Predictions of a model fitted to DFT (not calculations)

ML-DFT-r2SCAN run on triclinic In₃Zn₄Sc₂ [P1̄] finished: ρ × λ (worst axis) = 21 ×10⁻¹⁶ Ω m²
ML-r2SCAN shifted to the HSE06 gap run on orthorhombic GaLuO₃ [Pnma] finished: long-wavelength refractive index = 2.0